crystal  symmetry  system  functional  remark  result
ZnSnAsP  I212121  at 300 K  ML-DFT-r2SCAN  -  lattice thermal conductivity in 100 nm grains 7.1 W/(m K)
BaNiIrO6  P312  -  ML-r2SCAN+U  -  vibrational free energy (50 K) 68.4 meV/atom
junction between ZnxMg1−xSe (x = 0.5) and AlP1−xSbx (x = 0.9375) on Si0.375Ge0.625(001)  -  -  ML-HSE06 + spin-orbit coupling  -  estimated first layer's gap 2.69 eV
K3OsNb2O9  P6_3/mmc  -  ML-DFT-r2SCAN  -  estimated least direct gap 0.82 eV
MgBeMo2N4  P-3m1  -  ML-DFT-r2SCAN  -  electron mass (along c) 0.88 m_e
Mn6RuPt  P4/mmm  -  ML-DFT-r2SCAN  -  reflectance (650 nm) 58.9 %
LaBi2O4Br  P4/mmm  -  ML-DFT-r2SCAN  -  electron mass (along c) 0.58 m_e
Ca4CN3  Pm-3m  -  ML-DFT-r2SCAN  -  transverse sound speed 3.79 km/s
Hf2Zr  Cmcm  -  ML-DFT-r2SCAN  -  lowest plasmon 10.9 eV
Ta(110) (Im-3m) on top of BaSnO3(100) (Pm-3m)  -  -  ML-r2SCAN+rVV10 with HSE06 band edges  this method failed a lab check  hole barrier 3.28 eV
LuLa3O6  Ia-3  -  ML-PBE0  -  estimated band gap with spin-orbit coupling 5.06 eV
ScZnGa  C2/m  -  ML-DFT-r2SCAN  -  rms Fermi velocity 4.72 ×10⁵ m/s